Calculated results with some random noise added

compound, symmetry, system, theory, remark, result
MgO, Fm-3m, "Cl migration by the vacancy mechanism, rock-salt, on O's site, paired with a vacancy of O, charge +3", approximate r2SCAN, -, long-range migration barrier (in all three dimensions) 2.35 eV
litharge-type SnO, -, "Cl on the O site paired with a O vacancy, q = +1", approximate r2SCAN, -, migration barrier (within the (0 0 1) plane) 1.25 eV
TiC, Fm-3m, "Re_Ti with a neighbouring V_Ti, rock-salt", approximate r2SCAN, "The search reached its limit of time before it had tried every likely hop, so a lower path is likelier than usual; The C atoms round a vacancy of Ti can bond to each other in many ways, of which a search meets only some", migration energy (in all three dimensions) 4.81 eV
polar orthorhombic HfO2, -, complex of Ti at a site normally held by Hf and the Hf monovacancy at nearest-neighbour separation, approximate HSE06, Ti_Hf–v_Hf(+2) can rearrange into a lower defect; the host may rearrange around Ti_Hf–v_Hf(+2); the host may rearrange around Ti_Hf–v_Hf(0); Ti_Hf–v_Hf can rearrange into a lower defect, location of ε(+2/0) above the valence band edge 0.8 eV
rhombohedral LaAlO3, -, substitutional Mg on the Al sublattice beside F substituting for O, approximate HSE06, -, energy gain upon F_O(+1) + Mg_Al(+1) → F_O–Mg_Al(+2) 0.42 eV
Al2O3, -, "mobile interstitial K carrying total charge +1, θ-phase", approximate r2SCAN, -, migration barrier (along [0 1 0]) 0.61 eV
C, Fd-3m, Be_C-O_C pair, approximate HSE06, -, binding energy (positive if they attract) (Be_C(-1) + O_C(0) → Be_C–O_C(-1)) 5.45 eV
"crystalline InGaZnO4, with Ga and Zn ordered in rows", -, "interstitial Ag atom in charge state +2, unpaired electrons: 1", approximate r2SCAN, "In r2SCAN a form with the displaced host atom further from the guest, or the host further rearranged, lies up to 0.2 eV below the lowest compact form", migration barrier (along [0 1 0]) 0.67 eV